{"formula": "amorphous Y54Si39La7 oxynitride with 23% N", "xc": "ML-r²SCAN+rVV10", "remark": "a learned potential made the glass", "volumetric mass density [g/cm^3]": 4.5}
{"formula": "Li4MnZnTe4", "sg": "Pnma", "case": "Al on Mn's site", "xc": "ML-r²SCAN with HSE06 band edges", "remark": "further charges may be stable", "trap level E_t − E_v (1+/0) [eV]": 2.0}
{"formula": "HfIrBi", "sg": "F-43m", "xc": "ML-DFT (r2SCAN)", "K_0 [GPa]": 148}
{"formula": "crystalline Nb3Al on top of amorphous HfO2", "xc": "ML-DFT (r2SCAN)", "remark": "a learned potential made the glass; this method failed a lab check", "EWF [eV]": 3.8}